Machine-learning estimates, not calculations

When P6/mmm YCu5(11-21) on R-3m AgScO2(01-12) is calculated with ML-r2SCAN+rVV10 (remark: this method failed a lab check: work of separation), the work of separation is 2.06 J/m². We ran ML-r2SCAN+rVV10 on a ZrN(100) [Fm-3m]/LuPd(110) [Pm-3m] stack and found that its work of separation is 2.38 J/m². We ran ML-r2SCAN+rVV10 on an Au(110) [Fm-3m]/AgCoO2(0001) [P6_3/mmc] stack (remark: this method failed a lab check: work of separation) and found that its work of separation is 2.61 J/m². We ran ML-r2SCAN+rVV10 on Fm-3m PrH2(110) on Pm-3m KMgF3(100) (remark: this method failed a lab check: work of separation) and found that its work of separation is 0.63 J/m².